Learned estimates of DFT results for real and hypothetical materials (not simulated directly):

We ran ML-r2SCAN+rVV10 on Ni$_{2}$VTeSe$_{2}$ (P2$_{1}$/m) and found that its estimated band gap E$_{g}$ is 0.00 eV.